* Fd-3m HfMo2(100) on R-3m Bi2Se3(0001): ML-r2SCAN+rVV10 with HSE06 band edges (remark: this method failed a lab check) p-type SBH 0.71 eV
* P6/mmm YSi2(10-10) on F-43m ZnTe(110): ML-r2SCAN+rVV10 with HSE06 band edges (remark: this method failed a lab check) p-type SBH 0.79 eV